Task: estimate the ML-r2SCAN+U result for BeNiO$_{3}$ (space group Pnma).
Answer: C33 352 GPa